Machine-learning estimates for possibly hypothetical materials (not simulated directly).

| Formula | Symmetry | Functional | Density of states at the Fermi level [per eV per atom] |
|---|---|---|---|
| KSc2ZnPd5S2 | P-4m2, tetragonal | ML-DFT-r2SCAN | 0.370 |
| Ni3Ga2Hf2 | R-3m | ML-DFT-r2SCAN | 0.388 |
| intermetallic YGa5Na | P4/mmm, tetragonal | ML-DFT-r2SCAN | 0.375 |
| intermetallic Y2Rh3PdSn4 | P-4m2, tetragonal | ML-DFT-r2SCAN | 0.566 |